* amorphous B43Se57: ML-DFT-r2SCAN (remark: a learned potential made the glass) static dielectric constant 7.7
* amorphous Bi55La31Co14 oxynitride with 33% N: ML-DFT-r2SCAN (remark: a learned potential made the glass) static dielectric constant 24.2
* amorphous ZnO-SiO2-WO3 (29 mol% SiO2 and 15 mol% WO3, balance ZnO): ML-DFT-r2SCAN (remark: a learned potential made the glass) static dielectric constant 9.4
* amorphous Ta2O5-TiO2-SiO2-La2O3 (35.2 mol% Ta2O5, 22.1 mol% SiO2 and 2.8 mol% La2O3, balance TiO2): ML-DFT-r2SCAN (remark: a learned potential made the glass) static dielectric constant 17.4
* amorphous Si79Ba21 oxynitride with 34% N: ML-DFT-r2SCAN (remark: a learned potential made the glass) static dielectric constant 8.3
* amorphous P58B42 oxynitride with 43% N: ML-DFT-r2SCAN (remark: a learned potential made the glass) static dielectric constant 5.41
* amorphous HfO2-TiO2-BaO (21 mol% TiO2 and 16 mol% BaO, balance HfO2): ML-DFT-r2SCAN (remark: a learned potential made the glass) static dielectric constant 18.5
* amorphous Si0.81Te0.07Zr0.06Ti0.06O2: ML-DFT-r2SCAN (remark: a learned potential made the glass) static dielectric constant 5.01
* amorphous Ba41S26Se33: ML-DFT-r2SCAN (remark: a learned potential made the glass) static dielectric constant 15.4
* amorphous SiO2-B2O3-TiO2-Al2O3 (11.8 mol% B2O3, 11.8 mol% TiO2 and 5.9 mol% Al2O3, balance SiO2): ML-DFT-r2SCAN (remark: a learned potential made the glass) static dielectric constant 4.53
* amorphous Si89Zr6B5 oxynitride with 74% N: ML-DFT-r2SCAN (remark: a learned potential made the glass) static dielectric constant 8.2
* amorphous Ni70W16Nb14 oxide: ML-DFT-r2SCAN (remark: a learned potential made the glass) static dielectric constant 13.5
* amorphous Co84Ti16 oxynitride with 86% N: ML-DFT-r2SCAN (remark: a learned potential made the glass) static dielectric constant 19.0
* amorphous In54C28W18 oxide: ML-DFT-r2SCAN (remark: a learned potential made the glass) static dielectric constant 12.4
* amorphous Sb46Se49Si5: ML-DFT-r2SCAN (remark: a learned potential made the glass) static dielectric constant 24.9
* amorphous ZrO2-HfO2-B2O3 (35.6 mol% HfO2 and 14.9 mol% B2O3, balance ZrO2): ML-DFT-r2SCAN (remark: a learned potential made the glass) static dielectric constant 17.1
* amorphous Si56Zr30Sr14 oxide: ML-DFT-r2SCAN (remark: a learned potential made the glass) static dielectric constant 9.1
* amorphous Sn9S91: ML-DFT-r2SCAN (remark: a learned potential made the glass) static dielectric constant 6.07
* amorphous In2O3-WO3-ZnO (27.5 mol% WO3 and 19.8 mol% ZnO, balance In2O3): ML-DFT-r2SCAN (remark: a learned potential made the glass) static dielectric constant 17.0
* amorphous Ti58Hf25Fe17 oxide: ML-DFT-r2SCAN (remark: a learned potential made the glass) static dielectric constant 24.5
* amorphous HfO2-In2O3-CaO (16.6 mol% CaO and 10.5 mol% In2O3, balance HfO2): ML-DFT-r2SCAN (remark: a learned potential made the glass) static dielectric constant 17.6
* amorphous Co28Te27Zn27La18 oxide: ML-DFT-r2SCAN (remark: a learned potential made the glass) static dielectric constant 16.4
* amorphous Ga0.43In0.38Sn0.19O1.595: ML-DFT-r2SCAN (remark: a learned potential made the glass) static dielectric constant 14.1
* amorphous Sn39Hf39In16B6 oxide: ML-DFT-r2SCAN (remark: a learned potential made the glass) static dielectric constant 15.8
* amorphous C7H28N14Zr51 (2.658 g/cm3): ML-DFT-r2SCAN (remark: a learned potential made the glass) static dielectric constant 17.3
* amorphous Ni73Al20Ta7 oxide: ML-DFT-r2SCAN (remark: a learned potential made the glass) static dielectric constant 12.2
* amorphous ZnO-HfO2 (45 mol% HfO2, balance ZnO): ML-DFT-r2SCAN (remark: a learned potential made the glass) static dielectric constant 16.7
* amorphous Hf0.87Zr0.13OxNy (N/(N+O) = 0.39): ML-DFT-r2SCAN (remark: a learned potential made the glass) static dielectric constant 24.7
* amorphous Al0.8Sr0.2O1.4: ML-DFT-r2SCAN (remark: a learned potential made the glass) static dielectric constant 9.1
* amorphous Si52H34N14 at 2.289 g/cm³: ML-DFT-r2SCAN (remark: a learned potential made the glass) static dielectric constant 11.5
* amorphous Ge36S22W42: ML-DFT-r2SCAN (remark: a learned potential made the glass) static dielectric constant 18.4
* amorphous Si60Ge21B10Mo9 oxide: ML-DFT-r2SCAN (remark: a learned potential made the glass) static dielectric constant 4.50